Crystal, Space group, System, Theory, Result
ordered Zr0.5Hf0.5C (10-10), R-3m, -, an ML model of the study of adsorption in HSE06 (starting from r2SCAN's structures), adsorption energy of H by HSE06 -1.16 eV
Sr2ZrZnI7N (011), P1, -, ML-RPBE, adsorption energy of H by RPBE 0.70 eV
Li4Al4Zn5Cd2Pb2 (010), P2/c, -, ML-RPBE, adsorption energy of C by RPBE 3.81 eV
Ca3ScSe4 (010), Cmmm, -, an ML model of the study of adsorption in HSE06 (starting from r2SCAN's structures), adsorption energy of CO by HSE06 -0.51 eV
CaHf2Ga3 (001), Imm2, -, ML-r²SCAN, adsorption energy of H by r2SCAN -0.43 eV
Lu4Ta2AuSb8 (001), P-4m2, -, an ML model of the study of adsorption in HSE06+D4 (starting from r2SCAN's structures), adsorption energy of CO by HSE06+D4 -0.90 eV
Pt7O2, P21/c, (001) surface, an ML model of the study of adsorption in HSE06 (starting from r2SCAN's structures), adsorption energy of O by HSE06 1.91 eV
TaAl3Ni8 (20-25), R3, -, ML-RPBE, adsorption energy of CO by RPBE -1.75 eV
In5Bi2 (20-1), C2/m, -, an ML model of the study of adsorption in HSE06+D4 (starting from r2SCAN's structures), adsorption energy of H by HSE06+D4 0.45 eV
Zr3N2 (11-23), R-3c, -, an ML model of the study of adsorption in HSE06 (starting from r2SCAN's structures), adsorption energy of H by HSE06 -1.36 eV
Zn5Co6In (001), Immm, -, "ML-BEEF-vdW, on RPBE's structures", adsorption energy of H by BEEF-vdW -0.39 eV
ZrW5C6, C2/m, (20-1) surface, ML-r²SCAN, adsorption energy of H by r2SCAN -0.41 eV